Estimates, from a fitted model

# ML-estimated optical dielectric constant; ML-estimated Debye temperature [K]; ML-estimated band-gap energy [eV]; ML-estimated melting temperature T_m [K]
FeBi2S4 | 11 209 0.65 1079
K4RbCo2Cl9 | 2.5 201 3.67 785
Yb0.6Y0.4F3 | 2.3 373 5.15 1478
Tl2MoCl6 | 4.4 146 1.89 738
Ca4Cd6Si3Ge2 | 16 304 0.60 1183
ZnHfO3 | 4.0 442 5.14 2043
Gd2GeGa2O8 | 3.7 423 5.15 1869
Al0.92In0.08N | 4.3 844 5.14 2417
AlAsSe4 | 6.5 180 1.82 874
NaCu2AsS4 | 6.5 299 2.05 906
Fe0.7Co0.3Sb2O4 [P4_2/mbc] | 4.6 263 1.92 1086
TbScS3 | 7.1 327 2.01 1742
SeF4 (selenium tetrafluoride) [P2_12_12_1] | 2.4 186 5.91 254
MgP | 8 462 1.41 1467
Ti0.94Sc0.06O1.9174 | 5.8 689 3.31 1962
In0.06Ga0.94N | 5.2 604 3.03 2114
KLaSeS | 4.6 244 3.42 1654
AgPSe2 | 10 179 1.89 775
La3ScAsP3 | 12 323 0.34 2121
Mg2Ni2Ru12O22 | 9 463 0.74 1583
LiN2Ta | 9 442 1.94 1875
Mg3Sr2Si2N6 | 4.4 545 3.66 1759
Rb2Si2O5 (rubidium disilicate) | 2.3 354 6.78 1247
Ga0.32C0.68N | 3.4 362 4.03 744